{"compound": "NbNiSe3", "space_group": "No. 11", "system": "(001) surface", "method": "ML-r2SCAN+rVV10", "tensile surface stress averaged over directions [N/m]": 0.35}